A fitted model's guesses for real and hypothetical materials (not simulated directly):

Q: What does ML-r2SCAN with HSE06 band edges give for the erbium bismuthide/AlGaN₂(0001) metal-semiconductor junction (remark: this method failed a lab check; 4f levels left out)?
A: The Φ_Bn is 1.36 eV.

Task: estimate the ML-r2SCAN with HSE06 band edges result for the lithium/4H-SiC(0001) metal-semiconductor junction (remark: this method failed a lab check).
Answer: Φ_Bn 1.16 eV

Task: estimate the ML-r2SCAN with HSE06 band edges result for the NbGa₃/gallium phosphide (001) metal-semiconductor junction (remark: this method failed a lab check).
Answer: Φ_Bn 1.11 eV

Task: estimate the ML-r2SCAN with HSE06 band edges result for MgGa2 on SiGe(001) (remark: this method failed a lab check).
Answer: Φ_Bn 0.58 eV

Task: estimate the ML-r2SCAN with HSE06 band edges result for the erbium dihydride/N-terminated diamond(001) metal-semiconductor junction (remark: this method failed a lab check; 4f levels left out).
Answer: Φ_Bn 3.46 eV

Q: What does ML-r2SCAN with HSE06 band edges give for the titanium aluminide/β-Ga₂O₃(100) metal-semiconductor junction (remark: this method failed a lab check)?
A: The Φ_Bn is 0.01 eV.

Q: What does ML-r2SCAN with HSE06 band edges give for the ditungsten boride/Cd₂SeTe(110) metal-semiconductor junction (remark: this method failed a lab check)?
A: The Φ_Bn is -0.36 eV.

Task: estimate the ML-r2SCAN with HSE06 band edges result for Pd2Ga on GaN(10-10) (remark: this method failed a lab check).
Answer: Φ_Bn 1.38 eV

Q: What does ML-r2SCAN with HSE06 band edges give for SrVO3 on O-terminated diamond(110) (remark: this method failed a lab check)?
A: The Φ_Bn is 3.12 eV.

Task: estimate the ML-r2SCAN with HSE06 band edges result for Sc3FeC4 on GaN(10-10) (remark: this method failed a lab check).
Answer: Φ_Bn 1.07 eV

Task: estimate the ML-r2SCAN with HSE06 band edges result for the yttrium antimonide/germanium(111) metal-semiconductor junction (remark: this method failed a lab check).
Answer: Φ_Bn 0.39 eV

Q: What does ML-r2SCAN with HSE06 band edges give for the MnCoSi/silicon(111) metal-semiconductor junction (remark: this method failed a lab check)?
A: The Φ_Bn is 0.42 eV.